Machine-learning estimates, not calculations

We ran estimated r²SCAN+rVV10 on Cmcm NiB(010) on P63/mmc Pr(0001) and found that its work of separation is 2.84 J/m².